* As1 Ba1 K1 O9 Sb2 (P2$_1$/m, No. 11): ML-r2SCAN shear modulus 44.2 GPa
* In1 N3 Se1 Sn2 (R$\bar{3}$m, No. 166): ML-r2SCAN shear modulus 67 GPa
* Al1 As2 K2 Li1 (Ibam, No. 72): ML-r2SCAN+rVV10 shear modulus 20.0 GPa
* Al4 Cu3 Li17 Sb4 Te10 (P4mm, No. 99): ML-r2SCAN shear modulus 23.1 GPa
* Al1 Ca3 Mg1 (Cmcm, No. 63): ML-PBEsol shear modulus 17.6 GPa
* Fr1 K1 S1 (P4/nmm, No. 129): ML-r2SCAN+rVV10 shear modulus 7.3 GPa
* VO$_2$F·H$_2$O (P2$_1$, No. 4): ML-r2SCAN+rVV10 shear modulus 24.7 GPa
* Ba1 La4 O10 Sr1 Zn2 (P2$_1$, No. 4): ML-r2SCAN shear modulus 51 GPa
* Ag2 O3 Zr1 (P$\bar{1}$, No. 2): ML-r2SCAN+U shear modulus 22.4 GPa
* Fe3 Mn1 Pt4 Rh4 Zn4 (Cm, No. 8): ML-r2SCAN shear modulus 77 GPa
* Ga4 Ge16 Li12 Mg1 Zn12 (I$\bar{4}$3m, No. 217): ML-PBEsol shear modulus 27.8 GPa
* FeSPt2 (P4/mmm): ML-r2SCAN shear modulus 52 GPa
* Cu4AsP7Pt4S24 (C2): ML-r2SCAN+rVV10 shear modulus 19.9 GPa
* Y2Au5 (P4/mbm): ML-r2SCAN+rVV10 shear modulus 34.3 GPa
* KNbO2F (P4/mmm): ML-r2SCAN shear modulus 90 GPa
* La1 Mg3 Y2 (P4/mmm, No. 123): ML-r2SCAN shear modulus 22.8 GPa
* Ce6 Co2 Fe2 P16 Sc3 Zr11 (Immm, No. 71): ML-r2SCAN shear modulus 78 GPa
* Dy2GaBiRh2 (Cmcm): ML-r2SCAN shear modulus 38.0 GPa
* Mg1 Rh1 Sn1 (P4/nmm, No. 129): ML-r2SCAN shear modulus 32.8 GPa
* Ag2 I7 Rb1 S2 Sr4 (P$\bar{1}$, No. 2): ML-r2SCAN+rVV10 shear modulus 8.8 GPa
* NaLaGd6Th2P10 (P-6m2): ML-r2SCAN shear modulus 46.9 GPa
* Ba1 Ga36 Pd12 Sr3 (R$\bar{3}$m, No. 166): ML-PBEsol shear modulus 37.0 GPa
* Ta5NbC6 (C2/m): ML-PBEsol shear modulus 231 GPa
* Ca3 Nb1 O9 Ti2 (P$\bar{3}$m1, No. 164): ML-r2SCAN+U shear modulus 101 GPa
* At3 B1 I3 Li3 (C2/m, No. 12): ML-r2SCAN shear modulus 4.80 GPa
* Al3 Cu8 In4 Sc3 (R$\bar{3}$m, No. 166): ML-r2SCAN shear modulus 54 GPa
* Ga2Zr5N3 (R-3m): ML-r2SCAN shear modulus 107 GPa
* Ag29 Mg6 Ni4 (P2$_1$, No. 4): ML-r2SCAN shear modulus 31.1 GPa
* Ge3 I8 Sn1 (R$\bar{3}$m, No. 166): ML-r2SCAN+rVV10 shear modulus 9.0 GPa
* Mg9Zn6Se8S3O4 (P1): ML-r2SCAN+rVV10 shear modulus 26.7 GPa
* Pd1 Ti2 Zr1 (P4/mmm, No. 123): ML-r2SCAN shear modulus 47.6 GPa
* Ca1 Si4 Sr1 (I$\bar{4}$m2, No. 119): ML-r2SCAN shear modulus 41.6 GPa